Surrogate-model predictions

P6₃/mmc Hf(0001)/R-3c AlF₃(0001) by estimated r²SCAN+rVV10 (remark: this method failed a lab check: work of separation) => work of interfacial separation 1.87 J m-2
Im-3m Nb(110)/P4/mmm BaNb₄O₆(001) by estimated r²SCAN+rVV10 => work of interfacial separation 2.3 J m-2
F-43m YPtSb(110)/Fm-3m K₂SiF₆(110) by estimated r²SCAN+rVV10 => work of interfacial separation 0.42 J m-2
P6/mmm ScB₂(11-20)/R-3m PdCoO₂(01-15) by estimated r²SCAN+rVV10 => work of interfacial separation 3.66 J m-2